Estimates for ideal, clean interfaces

* tetragonal Pt2Si (112)/cubic Na2Se (111) interface: estimated r2SCAN+rVV10 (remark: this method failed a lab check: work of separation) work of separation W_sep 0.68 J/m²
* MoB2 (10−14)/Ni (111) interface: estimated r2SCAN+rVV10 (remark: this method has passed no lab check, and failed one on pairs that react) work of separation W_sep 3.92 J/m²